Crystal, Space group, Method, Interband ε2 (2 eV)
Ir2La4Ge, C2/m, ML-r2SCAN, 16